Machine-learning estimates, not calculations

{"compound": "diamond cubic Si", "space_group": "Fd-3m", "system": "Cl_i-Cr_i pair", "method": "ML-predicted HSE06", "fixed-charge binding energy (q = +2) [eV]": 0.14}
{"compound": "corundum (Al2O3)", "system": "P at a site normally held by Al paired with the H_i defect at nearest-neighbour distance", "method": "estimated HSE06", "binding energy of the complex formed via P_Al(-2) + H_i(-1) → P_Al–H_i(-3) [eV]": 1.25}
{"compound": "4H-SiC", "system": "As_C-C_i pair", "method": "ML-estimated HSE06", "binding energy for As_C(+1) + C_i(+1) → As_C–C_i(+2) [eV]": -0.32}
{"compound": "wurtzite AlN", "system": "interstitial O atom directly beside the Mg-on-Al substitution", "method": "ML-HSE06", "reaction energy gain for Mg_Al(-1) + O_i(-2) → Mg_Al–O_i(-3) [eV]": -0.73}
{"compound": "diamond", "system": "complex of cadmium replacing a carbon atom and a magnesium atom occupying a carbon site", "method": "ML-estimated HSE06", "neutral complex dissociation energy [eV]": 7.64}
{"compound": "anatase TiO2", "space_group": "I41/amd", "system": "substitutional Nb on the Ti site and one Ta atom in place of a host Ti atom side by side", "method": "ML-predicted HSE06", "binding energy (positive if they attract) (Nb_Ti(+1) + Ta_Ti(+1) → Nb_Ti–Ta_Ti(+2)) [eV]": -0.11}
{"compound": "wurtzite GaN", "system": "Na_Ga-N_i pair", "method": "ML-predicted HSE06", "binding energy with pair and constituents neutral [eV]": 3.63}
{"compound": "molybdenite (MoS2)", "space_group": "P63/mmc", "system": "W_Mo substitutional defect next to the B_Mo substitutional defect", "method": "ML-HSE06", "charge-conserving binding energy for B_Mo(-1) + W_Mo(0) → B_Mo–W_Mo(-1) [eV]": -0.1}
{"compound": "monoclinic ZrO2", "space_group": "P21/c", "system": "Ca_Zr-Li_i pair", "method": "estimated HSE06", "fixed-charge binding energy (q = +1) [eV]": 0.32}
{"compound": "2H-WS2", "space_group": "P63/mmc", "system": "substitutional Si on the W sublattice paired with a H_i interstitial", "method": "ML-predicted HSE06", "equilibrium binding energy at mid-gap [eV]": 2.08}
{"compound": "bixbyite In2O3", "space_group": "Ia-3", "system": "C on In's site next to Ga on O's site", "method": "ML-HSE06", "binding energy with pair and constituents neutral [eV]": 3.07}
{"compound": "Hf0.5Zr0.5O2 in hafnia's polar orthorhombic form, with Hf and Zr in alternate (001) planes", "system": "S-on-O substitution adjacent to Lu on the Zr sublattice", "method": "ML-predicted HSE06", "energy released by the reaction Lu_Zr(-1) + S_O(+4) → Lu_Zr–S_O(+3) [eV]": 0.9}